Crystal	Symmetry	Method	E_surf [J/m2]
(100) MnTi₃ surface	Fm3̄m	ML-r²SCAN	1.8